ML estimates for real and hypothetical materials.

MoO3 (P21/m), F on O's site; ML-DD-RSH-CAM (remark: further charges may be stable); ε(0/-) − Ev: 3.66 eV
MoAl(010) (Cmcm)/Cu2ZnSiTe4(103) interface; ML-r²SCAN+rVV10 (remark: this method failed a lab check); interface separation energy: 1.68 J/m²
Fm-3m MgO(100) on Immm LiC(011); ML-r²SCAN+rVV10 (remark: this method failed a lab check); interface separation energy: 0.59 J/m²
trigonal Ag13Sb12As4Ir3(11-20) (P312); ML-RPBE; energy of sulfur adsorption with the revised Perdew–Burke–Ernzerhof (RPBE) functional: -0.40 eV
orthorhombic Ca3Ga2As4 (Pnnm); ML-r²SCANh; predicted energy gap: 1.10 eV
trigonal Th2PON (P3m1); ML-DFT (r2SCAN); K0: 142 GPa
Na6Mn3V2Cr5F35 (P-3); ML-r²SCAN+U; hole mass: 37 m_0
RuGa2(001) covered by TiSi2(001) (Cmcm); ML-r²SCAN+rVV10 with HSE06 band edges (remark: this method failed a lab check); n-type SBH: 0.66 eV
interface of Ga0.875Al0.125As with Mg0.5Zn0.5Se, pseudomorphic on Ge(110); ML-HSE06 + SOC (remark: this method failed a lab check); conduction band step from Al0.125Ga0.875As to Zn0.5Mg0.5Se: 0.12 eV
orthorhombic Er2GaTi3 (Fddd), neutral erbium monovacancy (V_{Er}), Er-rich; ML-DFT (r2SCAN); energy of formation: 2.57 eV
MnCoRhSn (F-43m); ML-hybrid DFT (HSE06); predicted energy gap: 0.00 eV
CdZnTe2(100) [zincblende (110)]/tetragonal BaTiO3(210); ML-r²SCAN+rVV10 with HSE06 band edges; valence band step from BaTiO3 to CdZnTe2: 2.27 eV